Rough figures, taken from calculations and perturbed at random.

For a system consisting of a largely disordered Al₃Cd gate electrode on a-ZrO₂, interfacial oxygen 4.5 nm⁻² (remark: a learned potential made the glass), the approximate r2SCAN meta-GGA unrelaxed work of separation is 3.4 J m-2.
Within the approximate r2SCAN meta-GGA approximation, the unrelaxed work of separation for CuRe on amorphous SiO2 (remark: a learned potential made the glass) takes the value 0.16 J m-2.
If approximate r2SCAN meta-GGA is used for a Lu₃Si gate electrode on a-HfO₂ (remark: a learned potential made the glass), the resulting unrelaxed work of separation is 3.99 J m-2.
[approximate r2SCAN meta-GGA] The unrelaxed work of separation for a crystalline Ti₃ZrN₄ gate electrode on a-HfSiO₄, interfacial oxygen 2 nm⁻² (remark: a learned potential made the glass) is about 2.03 J m-2.
Evaluating the unrelaxed work of separation for a Pt₃Mg gate electrode on a-Al₂O₃ (remark: a learned potential made the glass) with approximate r2SCAN meta-GGA gives 2.2 J m-2.
According to approximate r2SCAN meta-GGA, the unrelaxed work of separation for a FeSb gate electrode on a-HfSiO₄ (remark: a learned potential made the glass) equals 0.2 J m-2.
Using approximate r2SCAN meta-GGA, we find that the unrelaxed work of separation for an Y₃Ir gate electrode on a-HfO₂ (remark: a learned potential made the glass) is 3.75 J m-2.
Evaluating the unrelaxed work of separation for a largely disordered Al₃Pt gate electrode on a-Al₂O₃ (remark: a learned potential made the glass) with approximate r2SCAN meta-GGA gives 2.17 J m-2.
The approximate r²SCAN+rVV10 unrelaxed work of separation W_sep for 1L-α-In₂Se₃ (tetrahedral In down) on a Rh(111) electrode is about 1.38 J m-2.
Using approximate r2SCAN meta-GGA, we find that the unrelaxed work of separation for largely disordered NiZr on amorphous ZrO2 with 7 O/nm² between them (remark: a learned potential made the glass) is 4.0 J m-2.
Density functional theory with approximate r²SCAN+rVV10 puts the unrelaxed work of separation W_sep for monolayer TiS3 on Hf(0001) (remark: the sheet didn't stay whole) at 7.11 J m-2.
Turning to a Re gate electrode on a-HfSiO₄ (remark: a learned potential made the glass), the approximate r2SCAN meta-GGA unrelaxed work of separation amounts to about 1.15 J m-2.
In the approximate r2SCAN meta-GGA description of a crystalline Ti₃ZrN₄ gate electrode on a-HfO₂, interfacial oxygen 2 nm⁻² (remark: a learned potential made the glass), the unrelaxed work of separation is about 3.2 J m-2.
Here the unrelaxed work of separation for an InMo gate electrode on a-Al₂O₃ (remark: a learned potential made the glass) is given by approximate r2SCAN meta-GGA as 0.62 J m-2.
Note on 1L-SnO on a NbC(100) electrode: unrelaxed work of separation W_sep with approximate r²SCAN+rVV10 is 0.74 J m-2.
Within approximate r2SCAN meta-GGA, the unrelaxed work of separation for a Re₃Si gate electrode on a-Al₂O₃ (remark: a learned potential made the glass) comes to 1.25 J m-2.
In this work, the unrelaxed work of separation W_sep for 1L-BiOCl on a Bi(0001) electrode at the approximate r²SCAN+rVV10 level is about 0.9 J m-2.
